Surrogate-model predictions

P63/mmc CuScO2(11-20) on Fm-3m CdF2(110) / surrogate r²SCAN+rVV10 / work of separation: 1.6 J/m²